Estimates from a network trained on simulations (not first-principles results)

| compound | space group | theory | incompressibility K [GPa] |
|---|---|---|---|
| Ti4Mn3Ga3Fe6C | Pbam | ML-r2SCAN | 123 |